Surrogate-model predictions

At the ML-estimated HSE06 level, the Cl_O-O_i complex in alpha-Al2O3 [R-3c] shows a binding energy of the complex formed via Cl_O(+1) + O_i(+2) → Cl_O–O_i(+3) of -0.02 eV.

At the surrogate HSE06 level, the Al_Hf-Si_Zr pair in Hf0.5Zr0.5O2 in hafnia's polar orthorhombic form, with Hf and Zr in alternate (001) planes shows a binding energy (positive if they attract) (between neutral defects) of 0.64 eV.

According to estimated HSE06, a complex of a single Sc atom replacing Si and a single H atom replacing Si at nearest-neighbour separation in 4H-SiC [P63mc] has a defect-pair binding energy for H_Si(0) + Sc_Si(0) + h⁺ → H_Si–Sc_Si(+1) of 1.63 eV.

At the surrogate HSE06 level, a single Li atom replacing In as a nearest neighbour of the C-on-O substitution in bixbyite In2O3 [Ia-3] shows a binding energy (positive if they attract) (C_O(+4) + Li_In(-2) → C_O–Li_In(+2)) of 4.18 eV.

At the ML-estimated HSE06 level, Nb substituting for Hf paired with Re in place of one Hf atom in baddeleyite-type HfO2 shows a binding energy evaluated at the conduction band's bottom of -0.25 eV.

At the ML-HSE06 level, a single Ba atom replacing Zr in the first coordination shell of the Y-on-Zr substitution in m-ZrO2 shows a binding energy (positive if they attract) (between neutral defects) of 0.66 eV.

At the ML-estimated HSE06 level, the B_Ge-Li_i pair in zinc-blende SiGe [F-43m] (an ordered alloy) shows a binding energy with pair and constituents neutral of 1.39 eV.

At the ML-HSE06 level, W in place of one Si atom beside P in place of one Si atom in silicon shows an association energy for P_Si(+1) + W_Si(+1) → P_Si–W_Si(+2) of -0.22 eV.